Estimated by a model fitted to DFT

[estimated hybrid DFT (HSE06)] cuprite (Cu2O), Li–Mg defect pair (Li_Cu–Mg_Cu): pair binding energy for (Li_Cu–Mg_Cu)¹⁺ formed from Li_Cu⁰ + Mg_Cu¹⁺ (positive means attraction) = 0.31 eV
[ML-estimated hybrid DFT (HSE06)] cubic GaAs, Lu–H defect pair (Lu_Ga–H_i): pair binding energy for EF at the VBM (positive means attraction) = 0.29 eV
[surrogate hybrid DFT (HSE06)] Si2N2O [Cmc21], C–K defect pair (C_O–K_i): pair binding energy for (C_O–K_i)¹⁺ formed from C_O⁰ + K_i¹⁺ (positive means attraction) = 0.31 eV
[ML-predicted hybrid DFT (HSE06)] α-BeO, La–Si defect pair (La_Be–Si_Be): pair binding energy for EF at the CBM (positive means attraction) = 1.41 eV
[ML-predicted hybrid DFT (HSE06)] bixbyite In2O3 [Ia-3], Ge on In's site next to P on In's site: pair binding energy for neutral defects (positive means attraction) = 0.36 eV
[ML-hybrid DFT (HSE06)] wurtzite ZnO [P63mc], Ca on Zn's site next to S on O's site: pair binding energy for (Ca_Zn–S_O)²⁺ formed from Ca_Zn⁰ + S_O²⁺ (positive means attraction) = 0.08 eV
[estimated hybrid DFT (HSE06)] beta-Ga2O3 [C2/m], W on Ga's site next to interstitial Cu: pair binding energy for neutral defects (positive means attraction) = 0.5 eV
[ML-estimated hybrid DFT (HSE06)] ferroelectric orthorhombic HfO2, Be–P defect pair (Be_Hf–P_Hf): pair binding energy for neutral defects (positive means attraction) = 4.09 eV
[ML-predicted hybrid DFT (HSE06)] rhombohedral perovskite LaAlO3, Be–Si defect pair (Be_Al–Si_Al): pair binding energy for (Be_Al–Si_Al)⁰ formed from Be_Al¹⁻ + Si_Al¹⁺ (positive means attraction) = 0.27 eV
[ML-estimated hybrid DFT (HSE06)] c-BAs, Mo–P defect pair (Mo_B–P_As): pair binding energy for (Mo_B–P_As)²⁺ formed from Mo_B²⁺ + P_As⁰ (positive means attraction) = 0.24 eV
[ML-hybrid DFT (HSE06)] 2H-WSe2, Ga–F defect pair (Ga_W–F_i): pair binding energy for (Ga_W–F_i)⁰ formed from Ga_W¹⁺ + F_i¹⁻ (positive means attraction) = 0.64 eV
[ML-hybrid DFT (HSE06)] α-SnO, In–Mg defect pair (In_Sn–Mg_Sn): pair binding energy for EF at the CBM (positive means attraction) = -0.23 eV
[surrogate hybrid DFT (HSE06)] anatase (TiO2), Si–N defect pair (Si_Ti–N_i): pair binding energy for (Si_Ti–N_i)²⁺ formed from Si_Ti⁰ + N_i²⁺ (positive means attraction) = 0.78 eV
[ML-predicted hybrid DFT (HSE06)] wurtzite GaN [P63mc], Sn on Ga's site next to interstitial N: pair binding energy for (Sn_Ga–N_i)⁰ formed from Sn_Ga¹⁺ + N_i¹⁻ (positive means attraction) = 0.68 eV
[ML-estimated hybrid DFT (HSE06)] rutile SnO2 [P42/mnm], C on O's site next to Sb on Sn's site: pair binding energy for (C_O–Sb_Sn)⁷⁺ formed from C_O⁶⁺ + Sb_Sn¹⁺ (positive means attraction) = -2.09 eV
[ML-estimated hybrid DFT (HSE06)] ceria (CeO2) [Fm-3m], Na on Ce's site next to Na on Ce's site: pair binding energy for EF at midgap (positive means attraction) = -0.51 eV
[ML-predicted hybrid DFT (HSE06)] C [Fd-3m], Ag–F defect pair (Ag_C–F_i): pair binding energy for (Ag_C–F_i)³⁻ formed from Ag_C²⁻ + F_i¹⁻ (positive means attraction) = -0.13 eV
[ML-hybrid DFT (HSE06)] 4H-SiC, Cu–F defect pair (Cu_i–F_i): pair binding energy for EF at midgap (positive means attraction) = 0.92 eV
[estimated hybrid DFT (HSE06)] alpha-Al2O3 [R-3c], F on O's site next to interstitial N: pair binding energy for (F_O–N_i)⁰ formed from F_O¹⁺ + N_i¹⁻ (positive means attraction) = 1.1 eV
[ML-estimated hybrid DFT (HSE06)] beta-Si3N4 [P63/m], Ag–Cd defect pair (Ag_Si–Cd_Si): pair binding energy for (Ag_Si–Cd_Si)¹⁺ formed from Ag_Si¹⁺ + Cd_Si⁰ (positive means attraction) = 0.75 eV
[ML-estimated hybrid DFT (HSE06)] diamond cubic Si [Fd-3m], Cu–N defect pair (Cu_i–N_i): pair binding energy for EF at midgap (positive means attraction) = 1.19 eV
[surrogate hybrid DFT (HSE06)] α-quartz GeO2, C–F defect pair (C_O–F_O): pair binding energy for (C_O–F_O)¹⁺ formed from C_O⁰ + F_O¹⁺ (positive means attraction) = 0.54 eV
[surrogate hybrid DFT (HSE06)] zircon (ZrSiO4), Ga–Hf defect pair (Ga_Si–Hf_Si): pair binding energy for (Ga_Si–Hf_Si)⁰ formed from Ga_Si⁰ + Hf_Si⁰ (positive means attraction) = 0.12 eV
[ML-hybrid DFT (HSE06)] alpha-quartz SiO2, Cu–I defect pair (Cu_Si–I_O): pair binding energy for neutral defects (positive means attraction) = 8.34 eV